# Neural-network predictions for possibly hypothetical materials (not first-principles results)

According to ML-r2SCAN+rVV10, InZn2PS2 (space group Imm2, no. 44) has a conduction-band effective mass along c of 0.174 m_e.

According to ML-r²SCAN, CaIn2Se4 (space group Imma) has a conduction-band effective mass along c of 0.110 m_e.

At the ML-r2SCAN+rVV10 level, Ba2IBrF2 (space group P4mm, no. 99) shows a conduction-band effective mass along c of 0.93 m_e.

At the ML-r2SCAN+U level, CrVRbKF12 (space group Pnma, no. 62) shows a conduction-band effective mass along c of 23.7 m_e.

According to ML-r2SCAN+U, PuPdCd2O6 (space group C2, no. 5) has a conduction-band effective mass along c of 2.62 m_e.

According to ML-r2SCAN+rVV10, CsTl2I3 (space group Immm, no. 71) has a conduction-band effective mass along c of 1.17 m_e.

At the ML-r2SCAN+rVV10 level, ScAs3Pb2Cl2O7 (space group P-42c, no. 112) shows a conduction-band effective mass along c of 1.00 m_e.

According to ML-r2SCAN+rVV10, Sc2Se2S (space group Cmc2_1, no. 36) has a conduction-band effective mass along c of 1.06 m_e.

At the ML-r²SCAN level, Ga2KCsH8 (space group R-3m, no. 166) shows a conduction-band effective mass along c of 0.75 m_e.

According to ML-r²SCAN, AuMg2Ba2P3 (space group P6_3/mmc, no. 194) has a conduction-band effective mass along c of 1.81 m_e.

According to ML-r²SCAN, Ge3ZrO8 (space group I-42m, no. 121) has a conduction-band effective mass along c of 0.49 m_e.

At the ML-r²SCAN level, BiAlNi2Hf2 (space group I-42d, no. 122) shows a conduction-band effective mass along c of 0.85 m_e.

According to ML-r²SCAN, Nb2PbO6 (space group C2/c, no. 15) has a conduction-band effective mass along c of 1.28 m_e.

According to ML-r²SCAN, ZnNa2H4 (space group I4/mmm, no. 139) has a conduction-band effective mass along c of 0.67 m_e.

According to ML-r²SCAN, LaScBi2O7 (space group Pnma) has a conduction-band effective mass along c of 1.71 m_e.

According to ML-r²SCAN, GaLiSeS (space group Cc, no. 9) has a conduction-band effective mass along c of 0.29 m_e.

At the ML-r2SCAN+rVV10 level, Ba8P5At (space group I-4, no. 82) shows a conduction-band effective mass along c of 0.49 m_e.

At the ML-r2SCAN+rVV10 level, CuLu2LiSe4 (space group R3m, no. 160) shows a conduction-band effective mass along c of 1.15 m_e.

According to ML-r2SCAN+rVV10, C8H16ZnIN2 (space group C222_1, no. 20) has a conduction-band effective mass along c of 1.94 m_e.

At the ML-r²SCAN level, LaAs2P2H5Os2 (space group P2_1, no. 4) shows a conduction-band effective mass along c of 0.72 m_e.

According to ML-r²SCAN, HfNaRbF6 (space group P312, no. 149) has a conduction-band effective mass along c of 0.60 m_e.

According to ML-r2SCAN+rVV10, RbMnScSe3 (space group Cmcm) has a conduction-band effective mass along c of 1.87 m_e.

According to ML-r2SCAN+rVV10, LiKS2 (space group P-62m, no. 189) has a conduction-band effective mass along c of 0.236 m_e.

According to ML-r2SCAN+U, TaGeIrO6 (space group P-42m, no. 111) has a conduction-band effective mass along c of 1.68 m_e.

According to ML-r²SCAN, Ti3Sn3Pb2O16 (space group I-42m) has a conduction-band effective mass along c of 0.59 m_e.

According to ML-r2SCAN+U, RbFeCl2F (space group P4/mmm) has a conduction-band effective mass along c of 6.0 m_e.

According to ML-r²SCAN, Mn3Ge2O10 (space group C2/m, no. 12) has a conduction-band effective mass along c of 1.60 m_e.

At the ML-r2SCAN+rVV10 level, Na2CaSiSe4 (space group I222, no. 23) shows a conduction-band effective mass along c of 0.49 m_e.

At the ML-r²SCAN level, CoCO3 (space group Pnma) shows a conduction-band effective mass along c of 19.7 m_e.

At the ML-r²SCAN level, PbSeS (space group Ima2, no. 46) shows a conduction-band effective mass along c of 0.34 m_e.

At the ML-r²SCAN level, Rb2EuC2O6 (space group C2/c, no. 15) shows a conduction-band effective mass along c of 0.79 m_e.

According to ML-r²SCAN, HfSi8N12 (space group Pmmn, no. 59) has a conduction-band effective mass along c of 2.07 m_e.